# Predictions of a model fitted to DFT (not first-principles results)

[ML-r2SCAN meta-GGA] RuSi2In in I4/mmm: largest principal value of ωp = 5.03 eV